Estimated by a model fitted to DFT

compound; theory; work of separation [J/m2]
orthorhombic Ta₃N₅(001) on trigonal SrSb₂O₆(101̄1); surrogate r²SCAN+rVV10; 2.23
CsCl-type YbIn(110) on antifluorite Ir₂P(100); surrogate r²SCAN+rVV10; 3.72
fcc Cu(100) on body-centered tetragonal In(110); surrogate r²SCAN+rVV10; 2.1
P63/mmc MoS2(0001) on R-3 CaPtF6(11-20); surrogate r²SCAN+rVV10; 0.33